Estimated by a model fitted to DFT

## Fm-3m Rh(111) on C2/c SnNb2O6(100)
ML-r2SCAN+rVV10 results
remark: this method failed a lab check: work of separation
work of separation: 1.4 J/m²